Wherever a method is named below, the value is a machine-learned estimate of what it would give, not a calculation or measurement. Some random noise has been added.

Using estimated HSE06, we find that the cumulative binding energy for a complex of one vacancy and two C and two Zn on adjoining lattice sites in diamond-cubic Ge (Fd-3m, No. 227) (remark: all defects neutral) is about 2.0 eV.
Based on estimated r2SCAN+rVV10, the relaxed film-substrate work of separation for Ni (111)/MgGa2O4 (001) (spinel structure) with an amount of F equivalent to 0.57 ML between film and substrate (remark: this method failed a lab check: a work of adhesion's change between two substrates) is estimated at 0.6 J/m2.
At the estimated r2SCAN level, the relaxed work of separation (cost per unit area of detaching the film, with the impurity on the more favourable face) for a layer of Pb (111) on a substrate of ZrO2 (-111) (baddeleyite structure) with S at a coverage of 0.83 ML sandwiched between them (remark: not checked against measurements) is 0.24 J/m2.
Estimated r2SCAN+rVV10 puts the relaxed adhesion energy (work per area to split the interface, minimized over which surface keeps the impurity) for the Sn (100)/TiSi (210) (FeB structure) boundary decorated with 8.9e14 H atoms per square centimetre (remark: this method has passed no lab check, and failed one on pairs that react) at 0.8 J/m2.
Question: For the Sn-H pair (Sn_Si–H_i) in zinc-blende Si0.5Ge0.5 (an ordered alloy), what is the binding energy (positive if they attract) (between neutral defects) in estimated HSE06? Answer: about 0.3 eV.
For an overlayer of Cd (0001) on B-terminated ZrB2 (0001) (aluminium diboride structure) with Cr impurities at 1.3e15 cm⁻² at the buried interface (remark: not checked against measurements), the estimated r2SCAN interfacial work of separation is 2.3 J/m2.
What does estimated HSE06 give for the binding energy (positive if they attract) (between neutral defects) of a complex of a fluorine atom occupying a silicon lattice site and platinum in an interstitial position in zinc-blende Si$_{0.5}$Ge$_{0.5}$ (long-range-ordered alloy)? 2.4 eV.
As for vanadium at an interstitial site at an interface site in the RhGe (MnP type)/Si (001) stack (remark: an idealized interface), the segregation energy per dopant atom with estimated r2SCAN comes out at about -1.57 eV.
In the case of the Ti2Pd3 (relaxed from COD 1522188)/SiGe (001) heterointerface hosting As on a host lattice site (remark: an idealized interface), the bulk-to-interface transfer energy (dopant energy at the best interface site minus that in the semiconductor) from estimated r2SCAN is about -1.5 eV.
Note that the estimated HSE06 binding energy (positive if they attract) (between neutral defects) for a nearest-neighbor Coᵢ–Cl_Si pair in Si is 1.94 eV.
The entry for NiAl (110) deposited over 0.82 ML of H on Si-terminated CoSi (111) (FeSi structure) (remark: this method has passed no lab check, and failed one on pairs that react) records the estimated r2SCAN+rVV10 relaxed separation work (lower of the values for leaving the impurity on the film or on the substrate) as 1.7 J/m2.
In the estimated HSE06 description of the complex formed by substitutional Se and substitutional Ca (SeSi–CaSi) in diamond cubic elemental silicon (Fd-3m), the binding energy of the complex (energy cost of separating the pair) for neutral pair from neutral constituents is about 2.5 eV.
Result for a vacancy decorated with one C and two P on adjacent substitutional sites in Si-I (remark: all defects neutral), estimated HSE06 level, total cluster binding energy: 3.7 eV.
Within estimated r2SCAN, the interface segregation energy for a single W interstitial at the interface that Si3Ge (001) forms with Sc2O3 (remark: an idealized interface; a learned potential made the glass) comes to -0.36 eV.
The estimated r2SCAN result for the work of separation (relaxed separated slabs minus the joined interface, per unit area, with the impurity on its preferred side) of the Mo (110)/TaN-terminated Ta2N (10-11) (ε-Fe2N structure) interface after the addition of H at 0.80 monolayer coverage (remark: not checked against measurements) is 2.01 J/m2.
The predicted relaxed work of separation (impurity left on the energetically preferred surface) for a film of Ta (110) on TiSi2 (010) (C54 structure) with B at an areal density of 5.9 nm^-2 at the interface (remark: not checked against measurements), using estimated r2SCAN, is 4.2 J/m2.
The segregation energy (dopant energy at the best interface site minus that inside the semiconductor) obtained with estimated r2SCAN for WSi2 (MoSi2 type) on Ge (110) with interstitial Ti at the interface (remark: an idealized interface) is about -2.4 eV.
System: the complex formed by a W interstitial and a substitutional Cr impurity at the Al site in θ-Al2O3 (C2/m); functional: estimated HSE06; binding energy (positive if bound) for neutral pair from neutral constituents: about 3.05 eV.
